Properties predicted by machine learning for materials that may not exist.

According to ML-r2SCAN+U and HSE06, Ca3NiRu2O9 [P-3m1] has a highest polar LO phonon frequency of 800 cm⁻¹.

At the ML-HSE06 hybrid DFT level, Rb2NaLi4AsO6 [#2] shows an electronic part of the polarisability (α_el) of 15 Å³ per formula unit.

At the ML-r2SCAN meta-GGA level, La2Co3Ni5 [#11] shows a total density of states (TDOS) at E_F of 0.7 per eV per atom.

According to ML-r2SCAN+U, cubic perovskite CsSrF3 (for T = 300 K) has a frequency at which the normalised accumulated lattice thermal conductivity reaches 50% of 89 cm⁻¹.

At the ML-r2SCAN + spin-orbit coupling level, RaIn4Te7 [#31] shows a r2SCAN E_g w/ SOC of 1.1 eV.

At the ML-r2SCAN+rVV10 with HSE06 band edges level, Pm on In's site in HgIn4P4S [R3m] (in the growth that favours it most) (remark: further charges may be stable) shows a ΔE_f(q = +1) with the Fermi energy at the VBM of 2.0 eV.

At the ML-r2SCAN shifted to the HSE06 gap level, Cs2PtPuO6 [#139] shows a refractive index at a wavelength of 589 nm of 3.1.

According to ML-r2SCAN meta-GGA, LaCuZnGe2 [I-4m2] has a resistivity–mean free path product along the best axis of 20 ×10⁻¹⁶ Ω m².

According to ML-r2SCAN shifted to the HSE06 gap, Cs5Hf2Ge3I5O30 [#182] has a refractive index at a wavelength of 589 nm of 1.8.

According to ML-r2SCAN meta-GGA, K2NdAs5O15 [#9] (remark: 4f levels left out) has an estimated dE_g/d ln V of -1.9 eV.

At the ML-r2SCAN meta-GGA level, TbSi4Sn6Rh10 [#25] (remark: 4f moments left out) shows a total magnetic moment per atom of 0.00 μB/atom.

According to ML-r2SCAN+rVV10 shifted to the HSE06 gap, SrPb5Se6 [C2/m] has a direct-transition absorption onset at α = 10 × 10⁴ cm⁻¹ of 2.1 eV.

At the ML-r2SCAN+U level, Ca3WO6 [#146] shows a phonon free energy F_ph(200 K) of 53 meV atom⁻¹.

According to ML-r2SCAN+rVV10, AuSbSe2 [Pnma] (at 300 K) has a heat-capacity-weighted anharmonic phonon linewidth as a percentage of frequency of 4.4.

At the ML-r2SCAN meta-GGA level, Y3IrAg2In3 [P-62m] shows a resistivity–mean free path product along the best axis of 11 ×10⁻¹⁶ Ω m².

At the ML-r2SCAN meta-GGA level, YMgS [#189] shows a smallest eigenvalue of the unscreened plasma frequency tensor of 1.8 eV.

At the ML-r2SCAN+rVV10 and r2SCAN level, CoCd2InC4 [#121] shows a polaron binding energy for electrons of 18 meV.

According to ML-r2SCAN+rVV10 and r2SCAN, CaCd2Se3 [#44] has a highest polar LO phonon frequency of 258 cm⁻¹.

According to ML-r2SCAN+rVV10, Na2MgSnTe4 [#121] has a centroid of the phonon DOS of 114 cm⁻¹.

According to ML-r2SCAN meta-GGA, YPS4 [#142] has a m_n* parallel to the (001) plane of 2.3 mₑ.

At the ML-r2SCAN+U+rVV10 level, CuSiO3 [#176] shows a Debye temperature of 412 K.

At the ML-r2SCAN meta-GGA level, CaCo2As2 [#139] shows a phonon free energy F_ph(200 K) of 15 meV atom⁻¹.

At the ML-r2SCAN meta-GGA level, BiZnPO [#166] shows a ν of the strongest IR band of 202 cm⁻¹.

At the ML-r2SCAN+rVV10 shifted to the HSE06 gap level, B37H28O4 [#82] shows an ideal solar cell efficiency η (thickness L = 0.5 μm, direct absorption) of 1 %.